Estimated by a model fitted to DFT

Task: estimate the ML-r2SCAN+rVV10 result for tetragonal CuAu(001) on tetragonal SnF4(001) (remark: this method failed a lab check: work of separation).
Answer: work of separation 0.72 J/m²

Q: What does ML-r2SCAN+rVV10 give for cubic LaPd3(111) on cubic TbZn(110)?
A: The work of separation is 2.46 J/m².

Q: What does ML-r2SCAN+rVV10 give for orthorhombic Ag3Sn(100) on tetragonal In(101)?
A: The work of separation is 1.27 J/m².

Q: What does ML-r2SCAN+rVV10 give for hexagonal Sc2O2S(0001) on tetragonal ZrO2(101)?
A: The work of separation is 2.71 J/m².

Task: estimate the ML-r2SCAN+rVV10 result for P2/c YTaO4(010) on Cm B4C(010).
Answer: work of separation 1.73 J/m²

Task: estimate the ML-r2SCAN+rVV10 result for Ta(110) on CaTiO3(100) (orthorhombic perovskite structure) (remark: this method failed a lab check: a work of adhesion's change between two substrates).
Answer: work of separation 2.12 J/m²

Task: estimate the ML-r2SCAN+rVV10 result for hexagonal MoP(10-10) on orthorhombic PdSi(101).
Answer: work of separation 1.87 J/m²

Q: What does ML-r2SCAN+rVV10 give for cubic HoHg(100) on cubic ZrN(100)?
A: The work of separation is 2.32 J/m².